Surrogate-model predictions

With ML-estimated r2SCAN, we obtain for vacancy-assisted Sc on Co sites (with V_Co) in fluorite-type CoSi2 an activation energy for migration of 2.77 eV.
With ML-predicted HSE06, we obtain for interstitial vanadium paired with scandium substituting for hafnium in monoclinic HfO2 (P21/c, monoclinic) an association energy (> 0 is attractive) for n-type limit, EF = Ec of -0.12 eV.